Formula	Theory	γ$_{int}$ [J/m2]
TiS contact to AlGaSb$_2$ (110)	ML-r2SCAN	0.86